Learned estimates of DFT results (not first-principles results).

According to ML-r2SCAN, the lanthanum cobalt silicide LaCo₂Si₂ [P4/nmm] has a predicted electronic band gap of 0.00 eV.